Surrogate-model predictions

We ran ML-r2SCAN+rVV10 on Ta2AlC(0001) [P63/mmc] grown on TiB2(10-11) [P6/mmm] and found that its work of separation is 5 J/m².
We ran ML-r2SCAN+rVV10 on R-3m Bi4Se3(0001) on R-3 SbI3(01-12) (remark: this method failed a lab check: work of separation) and found that its work of separation is 0.2 J/m².
We ran ML-r2SCAN+rVV10 on P63/mmc ZrNi3(10-10) on Pm-3m PdCu3(100) and found that its work of separation is 3.9 J/m².
We ran ML-r2SCAN+rVV10 on P63/mmc V2AlC(0001) on Pm-3n Mo3Si(100) and found that its work of separation is 5.2 J/m².
We ran ML-r2SCAN+rVV10 on ThTe(110) [Pm-3m] grown on Mo3Ge(110) [Pm-3n] and found that its work of separation is 3.3 J/m².
When TiC(100) [Fm-3m] grown on Nb2B3(010) [Cmcm] is calculated with ML-r2SCAN+rVV10, the work of separation is 3.4 J/m².
When R32 Ga7Te10(01-12) on R-3m CuAlO2(11-20) is calculated with ML-r2SCAN+rVV10, the work of separation is 0.6 J/m².
When TiSb2(101) [I4/mcm] grown on TmMg(110) [Pm-3m] is calculated with ML-r2SCAN+rVV10, the work of separation is 2.3 J/m².
When Ag2BaSnS4(001) [I222] grown on Y2Ge2O7(001) [P43212] is calculated with ML-r2SCAN+rVV10, the work of separation is 0.7 J/m².
We ran ML-r2SCAN+rVV10 on YH2(111) [Fm-3m] grown on Hf(0001) [P63/mmc] and found that its work of separation is 2.2 J/m².
We ran ML-r2SCAN+rVV10 on Pd2Si(11-21) [P-62m] grown on CsBr(110) [Pm-3m] (remark: this method failed a lab check: work of separation) and found that its work of separation is 0.5 J/m².
When PdGe(101) [Pnma] grown on Ti2O3(0001) [R-3c] is calculated with ML-r2SCAN+rVV10, the work of separation is 2 J/m².